Formula; Space group; Case; Theory; Work function [eV]
Au3 Mn1 Ti2; R-3m; (02-21) surface plane; ML-r2SCAN; 4.25